Estimated by a model fitted to DFT

Task: estimate the ML-r2SCAN result for tungsten migration by the interstitial mechanism in HfSiO4 (I41/amd) (zircon-type, charge +4).
Answer: migration enthalpy 1.2 eV

Q: What does ML-HSE06 give for a nearest-neighbor pair of a Fe_Hf substitution and F at an O site in polar orthorhombic HfO2 (remark: shallow levels aren't counted)?
A: The location of ε(0/-1) above the valence band edge is 3.06 eV.